Surrogate-model predictions for possibly hypothetical materials.

Q: What does ML-hybrid DFT (HSE06) give for Eu2AsI [R-3m, No. 166]?
A: The predicted bandgap energy is 0.74 eV.

Task: estimate the ML-hybrid DFT (HSE06) result for Hf13ThC4N7 [P3m1, No. 156].
Answer: predicted bandgap energy 0.00 eV

Q: What does ML-G0W0 with spin-orbit coupling give for GaAl4N5 [Imm2]?
A: The predicted bandgap energy is 5.44 eV.

Q: What does ML-hybrid DFT (HSE06) give for KAgIrF6 [P312, No. 149]?
A: The predicted bandgap energy is 1.87 eV.

Task: estimate the ML-hybrid DFT (HSE06) result for NiZr2NbN5 [C2/m, No. 12].
Answer: predicted bandgap energy 1.22 eV

Q: What does ML-hybrid DFT (HSE06) give for CaSiAs [P-3m1]?
A: The predicted bandgap energy is 0.00 eV.

Q: What does ML-hybrid DFT (HSE06) give for Ba3Ca3As2Br6 [Pm-3m, No. 221]?
A: The predicted bandgap energy is 2.14 eV.

Task: estimate the ML-hybrid DFT (HSE06) result for CuSi2LaN4 [Pmn21, No. 31].
Answer: predicted bandgap energy 2.68 eV

Q: What does ML-hybrid DFT (HSE06) give for HLiCN2 [P4/nmm]?
A: The predicted bandgap energy is 5.21 eV.

Task: estimate the ML-hybrid DFT (HSE06) result for K4CdCrMo2O12 [P-3, No. 147].
Answer: predicted bandgap energy 3.78 eV

Q: What does ML-hybrid DFT (HSE06) give for Be2Ge3O8 [P2/m, No. 10]?
A: The predicted bandgap energy is 4.91 eV.

Q: What does ML-hybrid DFT (HSE06) give for La2BeO4 [P21/c]?
A: The predicted bandgap energy is 5.66 eV.